# Estimates from a network trained on simulations for possibly hypothetical materials

crystal  space group  theory  result
LaCdNi2Sn  P-6m2  ML-r2SCAN  absorption of a small sphere in water (700 to 1350 nm) 7.01 μm²/μm³
Mg5Mn5Nb2V2  R3  ML-r2SCAN  lead of parallel spins over the best other order -129 meV per magnetic atom
tetragonal GaSi9GePC12  I-42m, no. 121  ML-r²SCAN + spin-orbit coupling  r2SCAN gap with the coupling 1.83 eV
monoclinic Mg2Ag3Al2  C2/m, no. 12  ML-r2SCAN  width of hyperbolic range 0.000 eV
SrLa2Rh9  R-3m  ML-PBEsol  density 10.2 g/cm³
monoclinic Na2AgNbSe4  Cm, no. 8  ML-DD-r²SCANH with spin-orbit coupling  excess of the least direct gap over the band gap by DD-r2SCANH 0.152 eV
TaNiRuIr  Pmmm  ML-r2SCAN  absorption of a small sphere in water (400 to 700 nm) 7.07 μm²/μm³
orthorhombic ScZn3Ni6PdPt7  Immm, no. 71  ML-r2SCAN  mean interband ε2 from 800 to 2500 nm 52.8
Ni2PtSb6  P-31m  ML-r²SCAN+rVV10  resistivity times mean free path along worst axis 31.4 ×10⁻¹⁶ Ω m²
AlAsP (P content 18.75%)–Al0.6875Ga0.3125As0.875P0.125 heterointerface on a (110) Al0.9375Ga0.0625P0.75Sb0.25 substrate  -  ML-HSE06 + spin-orbit coupling  predicted first layer's gap 2.01 eV
trigonal Mg2CdSb2  P3m1, no. 156  ML-r2SCAN  hole polaron binding 13.6 meV
tetragonal PbMnVF7  P-4m2, no. 115  ML-r²SCAN+U shifted to the HSE06 gap  efficiency of an ideal solar cell 0.5 μm thick by direct absorption 0.1 %
orthorhombic CaCdF4  Cmc2_1, no. 36  ML-r²SCAN + spin-orbit coupling  conduction spin splitting 0.0 meV
triclinic Sc17TaW2TcO36  P1, no. 1  ML-r2SCAN  net moment 0.046 μB/atom
tetragonal PrEuTiO4  P4/nmm, no. 129  ML-r²SCAN+U  density 6.91 g/cm³
YbPO4  I41/acd  ML-r2SCAN  electron mass (in the ab plane) 38 m_e